Machine-learning estimates, not calculations

| Compound | Symmetry | System | Functional | Remark | Result |
|---|---|---|---|---|---|
| rhombohedral LaAlO3 | R-3c | Hf on La's site next to W on Al's site | ML-estimated HSE06 hybrid DFT | shallow levels aren't counted | transition level (+4/+3) above Ev 2.83 eV |
| monoclinic HfO2 | P21/c, no. 14 | W–Cr complex (W_Hf–Cr_i) | ML-estimated HSE06 hybrid DFT | - | binding energy Eb for Fermi level in the middle of the gap (positive = bound) 0.31 eV |
| wurtzite GaN | P63mc | C on N's site next to La on Ga's site | estimated HSE06 hybrid DFT | - | binding energy Eb for C_N (q = 0) + La_Ga (q = 0) ⇌ (C_N-La_Ga) (q = 0) (positive = bound) 0.41 eV |
| wurtzite AlN | - | Nb–H complex (Nb_Al–H_i) | ML-estimated HSE06 hybrid DFT | - | binding energy Eb for Nb_Al (q = 0) + H_i (q = -1) ⇌ (Nb_Al-H_i) (q = -1) (positive = bound) 0.79 eV |
| 4H-SiC | - | Sc–Te complex (ScSi–TeC) | estimated HSE06 hybrid DFT | shallow levels aren't counted | transition level (+1/-1) below Ec 0.28 eV |
| sapphire (Al2O3) | - | As–I complex (AsO–IO) | estimated HSE06 hybrid DFT | shallow levels aren't counted | triple donor level (+3/+2) above Ev 1.42 eV |
| zinc blende GaAs | - | Mg–W complex (MgGa–WGa) | surrogate HSE06 hybrid DFT | shallow levels aren't counted | double donor level (+2/+1) below Ec 0.93 eV |
| zinc-blende GaSb | F-43m | Br on Sb's site next to interstitial O | ML-HSE06 hybrid DFT | - | binding energy Eb for Br_Sb (q = +2) + O_i (q = 0) ⇌ (Br_Sb-O_i) (q = +2) (positive = bound) 0.33 eV |
| hafnon (HfSiO4) | - | B–Be complex (BSi–BeSi) | ML-predicted HSE06 hybrid DFT | shallow levels aren't counted | donor level (+1/0) above Ev 0.76 eV |
| monoclinic ZrO2 | - | Mn–Nb complex (MnZr–NbZr) | ML-estimated HSE06 hybrid DFT | - | binding energy Eb for Mn_Zr (q = 0) + Nb_Zr (q = +1) ⇌ (Mn_Zr-Nb_Zr) (q = +1) (positive = bound) 0.08 eV |
| zinc blende Si0.5Ge0.5 | F-43m, no. 216 | Cr–Sn complex (CrGe–SnSi), alloy with ordered site occupancy | estimated HSE06 hybrid DFT | shallow levels aren't counted | transition level (+2/0) above Ev 0.08 eV |
| β-Ga2O3 | - | interstitial P (P_i) diffusion, q = +1 | ML-HSE06 hybrid DFT | - | migration barrier 1.06 eV |
| InGaAs2 | P-4m2 | Cr migration by the interstitial mechanism, ordered zinc-blende, charge 0 | ML-predicted HSE06 hybrid DFT | - | migration barrier 0.37 eV |
| quartz (SiO2) | P3221, no. 154 | As–K complex (As_O–K_i) | estimated HSE06 hybrid DFT | shallow levels aren't counted | triple donor level (+3/+2) above Ev 0.67 eV |
| InGaZnO4 | P2/m, no. 10 | Li–Sc complex (LiGa–ScZn), alloy with ordered site occupancy | estimated HSE06 hybrid DFT | - | binding energy Eb for Fermi level at the valence band maximum (positive = bound) -0.09 eV |
| zinc blende ZnTe | - | interstitial In (In_i) diffusion, q = +3 | surrogate HSE06 hybrid DFT | - | migration barrier 1.2 eV |
| Ge | Fd-3m | Te migration by the vacancy mechanism, diamond-cubic, on Ge's site, paired with a vacancy of Ge, charge +1 | estimated HSE06 hybrid DFT | - | migration barrier 1.27 eV |
| alpha-quartz GeO2 | P3121, no. 152 | C–Y complex (CO–YGe) | surrogate HSE06 hybrid DFT | shallow levels aren't counted | double donor level (+2/+1) above Ev 2.12 eV |
| ordered Hf0.5Zr0.5O2 | Pc, no. 7 | Mn–S complex (MnHf–SO), alloy with ordered site occupancy | estimated HSE06 hybrid DFT | shallow levels aren't counted | double acceptor level (-1/-2) above Ev 3.1 eV |
| Si-I | - | Cr–H complex (Cr_i–H_i) | estimated HSE06 hybrid DFT | - | binding energy Eb for Cr_i (q = +1) + H_i (q = -1) ⇌ (Cr_i-H_i) (q = 0) (positive = bound) 1.61 eV |
| wurtzite BeO | - | interstitial Pt (Pt_i) diffusion, q = +2 | ML-estimated r2SCAN meta-GGA | - | migration barrier 1.5 eV |
| zinc blende AlAs | - | Cl–N complex (Cl_As–N_i) | ML-HSE06 hybrid DFT | - | binding energy Eb for Cl_As (q = +2) + N_i (q = -1) ⇌ (Cl_As-N_i) (q = +1) (positive = bound) 1.77 eV |
| C-type Y2O3 | - | F–P complex (FO–PY) | estimated HSE06 hybrid DFT | shallow levels aren't counted | transition level (-3/-5) above Ev 5.63 eV |
| wurtzite ZnO | - | Ag–vacancy complex (AgZn–VO) | estimated HSE06 hybrid DFT | - | binding energy Eb for neutral pair from neutral constituents (positive = bound) 1.59 eV |